Predictions of a model fitted to DFT for known or invented materials (not simulated directly):

[ML-r2SCAN+U] SrLa2Mn3O9 (P-3c1): universal anisotropy index = 0.085
[ML-r2SCAN+U and HSE06] CsMgPdF5 (Imma): strongest infrared line = 543 cm-1
[ML-r2SCAN with spin–orbit coupling] C12H20N4O12P4 (#2): r2SCAN gap with the coupling = 4.03 eV
[ML-r2SCAN+rVV10] CuK3S2 (#167): predicted least direct gap = 2.56 eV